PtAl<sub>2</sub>/BP(001) interface
functional: ML-r2SCAN meta-GGA
interfacial energy σ: 1.32 J m-2

amorphous YSiP (atomic ratio Y:Si:P = 15:65:20)
functional: ML-r2SCAN meta-GGA
remark: a learned potential made the glass
density ρ: 3.82 g/cc